Surrogate-model predictions

Q: What does ML-r2SCAN+rVV10 give for Re (10-11)/hexagonal C (0001)?
A: The ideal work of separation (W_sep) is 0.99 J m-2.

Task: estimate the ML-r2SCAN+rVV10 result for Pm-3m VIr3(100) on P6/mmm HfB2(0001).
Answer: ideal work of separation (W_sep) 6.93 J m-2

Task: estimate the ML-r2SCAN+rVV10 result for the LaInO3 (001)–Ni (001) interface (remark: this method failed a lab check: a work of adhesion's change between two substrates).
Answer: separation work 2.1 J m-2

Task: estimate the ML-r2SCAN+rVV10 result for Ta2AlC (0001)/Mo2GaC (0001).
Answer: ideal work of separation (W_sep) 6.84 J m-2

Task: estimate the ML-r2SCAN+rVV10 result for Nb3Al2C (110)/cubic GeTe (110) (remark: this method failed a lab check: work of separation).
Answer: ideal work of separation (W_sep) 2.07 J m-2

Task: estimate the ML-r2SCAN+rVV10 result for TaSi2 (10-10)/PtSn2 (110).
Answer: ideal work of separation (W_sep) 2.35 J m-2

Q: What does ML-r2SCAN+rVV10 give for Ag3PS4 (010)/NaHoS2 (0001)?
A: The ideal work of separation (W_sep) is 0.4 J m-2.

Q: What does ML-r2SCAN+rVV10 give for Nb (100)/InI (111) (remark: this method failed a lab check: work of separation)?
A: The ideal work of separation (W_sep) is 1.73 J m-2.

Q: What does ML-r2SCAN+rVV10 give for GaSb (110)/Li3NbO4 (110)?
A: The ideal work of separation (W_sep) is 0.47 J m-2.

Q: What does ML-r2SCAN+rVV10 give for the BaF2 (110)–Cr (110) interface (remark: this method failed a lab check: a work of adhesion's change between two substrates)?
A: The separation work is 0.63 J m-2.

Q: What does ML-r2SCAN+rVV10 give for PbZrO3 (100)/SnF4 (001)?
A: The ideal work of separation (W_sep) is 0.56 J m-2.

Q: What does ML-r2SCAN+rVV10 give for SrTiO3 (100)/BaSb2O6 (10-12)?
A: The ideal work of separation (W_sep) is 1.38 J m-2.